Rough figures, taken from calculations and perturbed at random

- HfO2 (Pca21), complex of nitrogen at an oxygen site and tantalum at a hafnium site: approximate HSE06 binding energy (positive if they attract) (N_O(-1) + Ta_Hf(0) → N_O–Ta_Hf(-1)) -0.22 eV
- wurtzite AlN (P63mc), complex of B substituting for Al and a N atom at an interstitial site: approximate HSE06 pair binding energy at total charge +2 1.76 eV
- α-Al2O3 (R-3c), Hf_Al substitutional defect with a single Si atom replacing Al as its nearest neighbour: approximate HSE06 binding energy for Hf_Al(+1) + Si_Al(-1) → Hf_Al–Si_Al(0) 2.93 eV